## (111)-oriented cubic PdC surface [Fm-3m, #225]
ML-RPBE results
ΔE_H (RPBE): -0.39 eV

## PbTe [Fm-3m], Ni on Pb's site
ML-HSE06 results
remark: further charges may be stable
transition level ε(0/−) measured from the VBM: 0.69 eV

## tetragonal InRuO4 [I4_1md, #109]
ML-r2SCAN results
estimated energy band gap: 0.33 eV

## amorphous In4Sb14Te82 (at.%)
ML-r2SCAN results
remark: a learned potential made the glass
static dielectric constant ε0: 41.8

## orthorhombic ordered Hg0.5Cd0.5Se0.5S0.5 [I2_12_12_1, #24]
ML-r2SCAN+rVV10 results
direction-averaged phonon thermal conductivity of the isotopically pure crystal at room temperature from the Boltzmann transport equation with r2SCAN: 0.62 W/m-K

## Bi2FeGaO6 [P21/c], (100) surface
ML-r2SCAN+U+rVV10 results
E_vac − E_VBM: 5.63 eV

## Al2O3 covered by crystalline WZr, with 7 interfacial O atoms per nm²
ML-r2SCAN results
remark: a learned potential made the glass; this method failed a lab check
effective work function: 3.65 eV

## amorphous Hf0.8Ti0.2O1.71N0.19 on 4H-SiC
ML-r2SCAN with hybrid band edges results
remark: a learned potential made the glass; this method failed a lab check
conduction band offset (insulator relative to the semiconductor): 0.15 eV

## TiZn3Cd3SbAs12 [P4mm]
ML-HSE06 results
estimated energy band gap: 0.07 eV

## (Dy,Y)Ox-inserted amorphous SiO2/HfO2 (inserted cations: 50% Dy, 50% Y)
ML-r2SCAN results
remark: a learned potential made the glass; this method failed a lab check; the HfO2 is largely crystalline
change in threshold voltage: -0.390 V

## monoclinic NaMgFeNiTe4 [Pc, #7]
ML-HSE06 results
estimated energy band gap: 1.19 eV

## body-centered cubic Na(111) on top of tetragonal Ba3SiO5(001), coincidence cell 3
ML-r2SCAN+rVV10 with HSE06 band edges results
remark: this method failed a lab check
n-type Schottky barrier: 2.21 eV

## trigonal KNaLiAs [P-3m1, #164]
ML-r2SCAN results
r2SCAN high-frequency relative permittivity: 5.89

## tetragonal BaBeTiS4 [P4/nbm, #125], at 300 K
ML-r2SCAN+rVV10 results
isotope-pure lattice thermal conductivity (LTC): 3.7 W/m-K

## amorphous HfO2–SrO–SiO2 (92 mol% HfO2, 4 mol% SrO, 4 mol% SiO2)
ML-r2SCAN results
remark: a learned potential made the glass
static dielectric constant ε0: 18.0

## CuPd(110) on HfO2(110) (polar orthorhombic hafnia structure)
ML-r2SCAN+rVV10 results
remark: this method failed a lab check
ideal work of separation: 1.65 J/m²

## amorphous Fe67Si8B25 (at.%)
ML-r2SCAN results
remark: a learned potential made the glass; the modulus is about 15% above a fully relaxed glass's
modulus of elasticity: 193 GPa

## 1L-PdS2 contacted by ZrC(100)
ML-r2SCAN+rVV10 results
Wad (unrelaxed): 0.81 J/m²

## AlCr7O12 [R-3]
ML-r2SCAN+U results
E_form: -2.50 eV atom⁻¹

## hexagonal Ca4Mg3F14 [P-62m, #189]
ML-r2SCAN+rVV10 results
estimated energy band gap: 7.63 eV

## monoclinic Ga4GeO8(001)/rhombohedral LiCoO2(10-14), coincidence cell 2
ML-r2SCAN+rVV10 with HSE06 band edges results
valence band step from the substrate to the film: -1.33 eV

## AgAl3P2Se2 [P-4m2]
ML-r2SCAN results
αV/3 at room temperature: 4.9 ppm/K

## amorphous Ti0.9Er0.1O1.95 on monolayer WS2
ML-r2SCAN with hybrid band edges results
remark: a learned potential made the glass; this method failed a lab check; 4f levels left out
conduction band offset (insulator relative to the semiconductor): 0.17 eV

## Sc3CoC4/AlP(110) stack
ML-r2SCAN results
interface energy: 0.20 J/m²

## orthorhombic Cd3SbBrCl2 [Pnma, #62]
ML-r2SCAN+rVV10 results
me*: 0.226 m_0

## amorphous Ni73Fe22Al5 (at.%)
ML-r2SCAN results
remark: a learned potential made the glass; the modulus is about 15% above a fully relaxed glass's
modulus of elasticity: 133 GPa

## (100)-oriented cubic Cr3Co2SiC surface [Fd-3m, #227]
ML-r2SCAN results
work function φ: 4.08 eV

## CdS1−xSex (x = 0.9375)–ZnSe1−xTex (x = 0.625) heterointerface, strained to ZnTe (001)
ML-HSE06+SOC results
remark: this method failed a lab check
conduction band step from the first layer to the second layer: 0.96 eV

## (021)-oriented orthorhombic Y4SbSn2 surface [Cmcm, #63]
ML-r2SCAN+rVV10 results
work function φ: 3.33 eV

## trigonal Mg6Pd5Sn [P-31m, #162]
ML-r2SCAN results
remark: without LO-TO splitting
highest Γ-point phonon frequency: 276 1/cm

## tetragonal GdNiAs2 [P4/nmm, #129]
ML-r2SCAN results
E_form: -0.95 eV atom⁻¹

## tetragonal NbRu(101) grown on rhombohedral Ba3As2O8(01-15)
ML-r2SCAN+rVV10 results
remark: this method failed a lab check
ideal work of separation: 1.75 J/m²